Properties predicted by machine learning (not simulated directly).

According to ML-r²SCAN, Sr₇SnSc₆O₁₈ (P1̄, no. 2) (remark: without LO-TO splitting) has a highest Γ-point phonon frequency of 717 1/cm. At the ML-r²SCAN level, VRhCaO₆ (P312, no. 149) (remark: without LO-TO splitting) shows a highest Γ-point phonon frequency of 711 1/cm. At the ML-r2SCAN+rVV10 level, Au₂InSbTi₄ (P1, no. 1) (remark: without LO-TO splitting) shows a highest Γ-point phonon frequency of 257 1/cm. According to ML-r²SCAN, Bi₄Ga₃Nb₈PrLi₄O₃₄ (C2/c, no. 15) (remark: without LO-TO splitting) has a highest Γ-point phonon frequency of 889 1/cm. According to ML-r²SCAN, TiCs₃F₇ (P4/mbm, no. 127) (remark: without LO-TO splitting) has a highest Γ-point phonon frequency of 622 1/cm. According to ML-r²SCAN, AgCo₇ (Fm3̄m, no. 225) (remark: without LO-TO splitting) has a highest Γ-point phonon frequency of 292 1/cm. At the ML-r²SCAN level, Ga₂Fe (P2₁/m, no. 11) (remark: without LO-TO splitting) shows a highest Γ-point phonon frequency of 281 1/cm. At the ML-r2SCAN0 level, K₂O (Fm3̄m, no. 225) (remark: without LO-TO splitting) shows a highest Γ-point phonon frequency of 224 1/cm. At the ML-r²SCAN level, TiSi₃Ge₅O₁₈ (Cm, no. 8) (remark: without LO-TO splitting) shows a highest Γ-point phonon frequency of 1014 1/cm. According to ML-r2SCAN+rVV10, Ba2HfSe3Te (P1) (remark: without LO-TO splitting) has a highest Γ-point phonon frequency of 231 1/cm. According to ML-r2SCAN+rVV10, SnZnF₃ (Cm, no. 8) (remark: without LO-TO splitting) has a highest Γ-point phonon frequency of 445 1/cm. At the ML-r²SCAN level, HfSi₁₃Se₃O₂₈ (P3̄m1, no. 164) (remark: without LO-TO splitting) shows a highest Γ-point phonon frequency of 1263 1/cm. At the ML-r²SCAN level, NiSrF₄ (P3̄, no. 147) (remark: without LO-TO splitting) shows a highest Γ-point phonon frequency of 482 1/cm. At the ML-r²SCAN level, Er₂B₂O₅F₂ (Pbam, no. 55) (remark: without LO-TO splitting) shows a highest Γ-point phonon frequency of 1473 1/cm. According to ML-r²SCAN, SrCN₂ (P6₃/mmc, no. 194) (remark: without LO-TO splitting) has a highest Γ-point phonon frequency of 2140 1/cm. At the ML-r2SCAN+U+rVV10 level, Cu₂GeO₃ (Pmmn, no. 59) (remark: without LO-TO splitting) shows a highest Γ-point phonon frequency of 772 1/cm.